{"formula": "AlN (10-10) (P63mc) on a Ge3N4 (10-10) (P31c) substrate", "xc": "ML-r²SCAN+rVV10 with HSE06 band edges", "valence band offset of AlN with respect to Ge3N4 [eV]": -0.48}
{"formula": "Pm-3m Ca3PN(110) on Pm-3m SrZrO3(100), fit 3", "xc": "ML-r²SCAN+rVV10 with HSE06 band edges", "valence band offset of Ca3PN with respect to SrZrO3 [eV]": 3.16}